Estimated by a model fitted to DFT

| crystal | space group | system | theory | result |
|---|---|---|---|---|
| o-HfO2 | Pca2_1 | N-N pair (N_{O}–N_{i}) | ML-HSE06 hybrid DFT | complex binding energy ((N_{O}–N_{i})^•• from N_{O}^× + N_{i}^••, isolated defects minus complex) 2.02 eV |
| α-Al2O3 | R-3c | As-Ca pair (As_{Al}–Ca_{Al}) | ML-HSE06 hybrid DFT | complex binding energy (neutral defects, isolated defects minus complex) 3.5 eV |